Estimates for ideal, clean interfaces

| Formula | Functional | Remark | Ideal work of separation [J/m²] |
|---|---|---|---|
| YIr<sub>2</sub>(100)/Ga<sub>2</sub>AsP(001) [zincblende (100)] | ML-r2SCAN+rVV10 | this method failed a lab check: work of separation | 3.37 |
| Co<sub>2</sub>AlSi<sub>2</sub>(11-20)/SrF<sub>2</sub>(110) | ML-r2SCAN+rVV10 | this method failed a lab check: work of separation | 0.56 |
| LaPb<sub>3</sub>(110)/Pd(110) | ML-r2SCAN+rVV10 | - | 3.27 |
| ZrMo<sub>2</sub>(111)/Zr(0001) | ML-r2SCAN+rVV10 | - | 5.42 |